A fitted model's guesses for materials that may not exist (not first-principles results):

[ML-r2SCAN+U on a learned potential's paths] Sc8CO3N3 [#166], oxygen vacancy diffusion, path: the easiest: migration barrier = 3.24 eV
[ML-r2SCAN on a learned potential's paths] ordered Zr0.5Ti0.5O2 [#14], titanium diffusing interstitially, ion charge: 2, path: the easiest: migration barrier = 1.62 eV
[ML-HSE06 on a learned potential's paths] CaB2O4 [#62], calcium diffusing interstitially, ion charge: 2, path: the easiest: migration barrier = 1.60 eV
[ML-r2SCAN on a learned potential's paths] Zn3Si [#223], zinc vacancy diffusion, path: the easiest: migration barrier = 0.25 eV
[ML-r2SCAN on a learned potential's paths] Mg2Ti7O16 [#148], oxygen vacancy diffusion, ion charge: -2, path: the easiest: migration barrier = 0.91 eV
[ML-r2SCAN on a learned potential's paths] W, tungsten diffusing interstitially, path: the easiest: migration barrier = 0.18 eV
[ML-r2SCAN on a learned potential's paths] YbAgAl2 [#166], ytterbium diffusing interstitially, path: the easiest: migration barrier = 0.85 eV
[ML-r2SCAN+rVV10 on a learned potential's paths] LiBSe2 [#122], lithium vacancy diffusion, ion charge: 1, path: the easiest: migration barrier = 0.37 eV